Neither calculated nor measured, every value below is a machine-learned model's estimate of what the named method would find. Some random noise has been added.

The segregation energy (energy change on moving the dopant from inside the semiconductor to its most stable interface site) for Al0.6Si0.4O1.7 on Si (001) with substitutional carbon on the Si site at the interface (remark: an idealized interface; a learned potential made the glass), according to surrogate r2SCAN, is -0.8 eV.
The surrogate r2SCAN result for the relaxed adhesion energy (work per area to split the interface, minimized over which surface keeps the impurity) of the In (101)/Nb-terminated 211 MAX-structured Nb2AlC (0001) junction incorporating fluorine at 4.0 atoms per nm² (remark: not checked against measurements) is about 1.58 J/m^2.
[surrogate r2SCAN] The dopant segregation energy for Y5Ge3 on Si (001) with silver at an interstitial site at the interface (remark: an idealized interface) is -3.7 eV.
Question: For the P_Si-As_N associate in β-silicon nitride (P6₃/m, #176), what is the binding energy E_b (energy released on pairing) for neutral pair from neutral constituents in surrogate HSE06? Answer: 1.36 eV.
The surrogate HSE06 functional places the binding energy (positive if they attract) (between neutral defects) for substitutional silver on the silicon site paired with substitutional fluorine on the oxygen site in quartz (silica) (P3221) at 6.4 eV.
Going by surrogate r2SCAN, the segregation energy (energy change on moving the dopant from inside the semiconductor to its most stable interface site) for beryllium on a host lattice site at the interface that Si (001) forms with Hf0.6Mg0.4O1.6 (remark: an idealized interface; a learned potential made the glass) should be about -0.80 eV.
Q: What is the surrogate r2SCAN bulk-to-interface transfer energy (dopant energy at the best interface site minus that in the semiconductor) for an interstitial molybdenum atom at the SiGe (001) face beneath a layer of SiO1.22N0.52 (remark: an idealized interface; a learned potential made the glass)? A: -1.0 eV.
Question: For the Ru (0001)/B-terminated aluminium diboride-structured ZrB2 (0001) interface with 9.0 atoms/nm² of boron (remark: this method has passed no lab check, and failed one on pairs that react), what is the impurity-modified work of separation in surrogate r²SCAN+rVV10? Answer: 4.5 J/m^2.
If you need the binding energy (positive if bound) for neutral pair from neutral constituents for the H–Zn complex (Hᵢ–Znᵢ) in tungstenite (tungsten disulfide) (P6₃/mmc, #194), surrogate HSE06 gives 0.8 eV.
Using surrogate r2SCAN, we find that the relaxed work of separation (impurity left on the energetically preferred surface) for Sn (100) in contact with antifluorite-structured Li2O (111) across an interface containing boron at 1/3 monolayer coverage (remark: not checked against measurements) is 0.50 J/m^2.
The predicted complex binding energy for neutral defects (positive = bound) for S on O's site next to Sb on O's site in monoclinic ZrO2 (P21/c), using surrogate HSE06, is -0.1 eV.
[surrogate r2SCAN] The best-site segregation energy for the arsenic-on-Ge substitution at the junction of HfAl3 and Ge (110) (remark: an idealized interface) is -1.29 eV.
Method: surrogate r2SCAN; property: interface segregation energy (lowest-energy interface site minus semiconductor bulk site); structure: substitutional tellurium on the Si site sitting between the Ti film and the SiGe (001) surface (remark: an idealized interface); value: -2.0 eV.
We report the surrogate r2SCAN relaxed separation work for the Ta (110)/orthorhombic perovskite-structured YAlO3 (100) boundary decorated with 9.2 oxygen atoms per square nanometre (remark: not checked against measurements) as 1.3 J/m^2.
If you need the separation energy per unit area (after relaxation, impurity kept on the side that minimizes the energy) for Tl (0001) on lithium niobate-structured LiTaO3 (10-10) with 2.8e14 chlorine atoms per square centimetre trapped beneath the film (remark: not checked against measurements), surrogate r2SCAN gives 0.30 J/m^2.
